# Approximate values from a learned model for possibly hypothetical materials (not calculations)

## Zr4ZnCuC2 (P-6m2, hexagonal)
ML-r2SCAN results
spectral extent of optical hyperbolicity: 0.000 eV